Machine-learning estimates, not calculations

wurtzite GaN (P63mc), interstitial H in the first coordination shell of O at an interstitial site | ML-predicted HSE06 | energy gain upon H_i(+1) + O_i(-2) → H_i–O_i(-1): 2.1 eV
β-Ga2O3 (C2/m), complex of the Cr interstitial and an interstitial Na atom at nearest-neighbour separation | ML-HSE06 | binding energy of the pair in charge state +2: -0.23 eV
zinc-blende GaAs, Ga_As-C_i complex | estimated HSE06 | binding energy (positive if they attract) (Ga_As(-1) + C_i(0) → Ga_As–C_i(-1)): 1.33 eV
monoclinic HfO2, nearest-neighbor pair of an extra, interstitial O atom and Y substituting for Hf | ML-estimated HSE06 | binding energy of the -1 complex: 0.34 eV
h-BN, nearest-neighbour pair of Ca occupying one B site and Lu on the B sublattice | ML-HSE06 | binding energy associated with Ca_B(-1) + Lu_B(0) → Ca_B–Lu_B(-1): 0.69 eV
β-Si3N4, Na on Si's site next to Ti on Si's site | surrogate HSE06 | binding energy (positive if they attract) (Na_Si(-1) + Ti_Si(0) → Na_Si–Ti_Si(-1)): 0.64 eV
anatase TiO2, boron on the titanium site next to phosphorus at an oxygen site | estimated HSE06 | binding energy (positive if they attract) (B_Ti(-1) + P_O(+5) → B_Ti–P_O(+4)): 2.84 eV
wurtzite AlN (P63mc), substitutional Li on the Al site as a nearest neighbour of Lu at a site normally held by Al | ML-predicted HSE06 | binding energy for Li_Al(-2) + Lu_Al(0) → Li_Al–Lu_Al(-2): 0.19 eV
diamond cubic Si (Fd-3m), complex of a single N atom replacing Si and an interstitial Cr atom at nearest-neighbour separation | surrogate HSE06 | binding energy (Fermi level at mid-gap): 1.53 eV
In0.5Ga0.5As, with In and Ga in alternate (001) planes (the real alloy is mostly random), B_Ga-Ta_Ga complex | ML-HSE06 | binding energy, neutral complex from neutral partners: 0.06 eV
cubic diamond (C), Mg_C-F_i pair | estimated HSE06 | association energy for Mg_C(-2) + F_i(-1) → Mg_C–F_i(-3): -1.09 eV
monoclinic ZrO2, complex of Sr in place of one Zr atom and an extra, interstitial Cr atom | surrogate HSE06 | binding energy (positive if they attract) (Sr_Zr(-2) + Cr_i(+3) → Sr_Zr–Cr_i(+1)): 1.71 eV
4H-SiC, Mg_Si-Pt_C pair | estimated HSE06 | defect-pair binding energy for Mg_Si(-1) + Pt_C(+2) → Mg_Si–Pt_C(+1): 3.09 eV
α-Al2O3, Y on Al's site next to interstitial N | ML-predicted HSE06 | binding energy for Y_Al(0) + N_i(-1) → Y_Al–N_i(-1): 0.35 eV
diamond-cubic Ge, K atom at an interstitial site paired with an extra, interstitial Li atom | ML-HSE06 | pair binding energy for a Fermi level at the valence band's top: -0.16 eV
zinc-blende InP (F-43m), substitutional Ca on the In sublattice paired with W at an In site | surrogate HSE06 | binding energy when E_F lies at the conduction band's bottom: 0.32 eV
sinoite (Si2N2O), Ba on Si's site next to Li on Si's site | estimated HSE06 | complex binding energy, Ba_Si(-2) + Li_Si(-3) → Ba_Si–Li_Si(-5): -1.84 eV
alpha-quartz SiO2, Sn_Si-Zn_Si complex | ML-predicted HSE06 | binding energy (positive if they attract) (Sn_Si(0) + Zn_Si(-2) → Sn_Si–Zn_Si(-2)): 0.08 eV
cubic Y2O3 (Ia-3), Fe substituting for Y and the Cl-on-O substitution side by side | ML-predicted HSE06 | binding energy (positive if they attract) (Cl_O(0) + Fe_Y(-1) → Cl_O–Fe_Y(-1)): 1.44 eV
InGaZnO4 (P2/m), P on Zn's site next to Zr on Zn's site, an ordered alloy | ML-HSE06 | binding energy for all-neutral constituents: -0.05 eV
wurtzite ZnO, substitutional Ga on the Zn sublattice next to a Ni atom at an interstitial site | ML-predicted HSE06 | charge-conserving binding energy for Ga_Zn(+1) + Ni_i(0) → Ga_Zn–Ni_i(+1): -0.01 eV
bixbyite In2O3, Al on the In sublattice paired with an interstitial K atom at nearest-neighbour distance | ML-predicted HSE06 | binding energy at E_F = the host's own trapped hole's level: -0.03 eV
zinc-blende ZnS (F-43m), substitutional C on the S sublattice next to an extra, interstitial Be atom | ML-estimated HSE06 | defect-pair binding energy for C_S(-1) + Be_i(+2) → C_S–Be_i(+1): 2.07 eV
C-type Sc2O3, complex of Hf in place of one Sc atom and a V_Sc vacancy | ML-predicted HSE06 | binding energy (positive if they attract) (Hf_Sc(+1) + v_Sc(+1) → Hf_Sc–v_Sc(+2)): 0.11 eV
quartz-type GeO2, magnesium on the germanium site paired with sulfur substituting for oxygen | ML-estimated HSE06 | fixed-charge binding energy for Mg_Ge(0) + S_O(+2) → Mg_Ge–S_O(+2): 4.54 eV
fluorite CaF2, Li_i-Li_i pair | estimated HSE06 | binding energy with pair and constituents neutral: 1.41 eV
zinc-blende AlAs (F-43m), iron on the aluminum site paired with a V_As vacancy | surrogate HSE06 | binding energy associated with Fe_Al(-1) + v_As(+1) → Fe_Al–v_As(0): 1.29 eV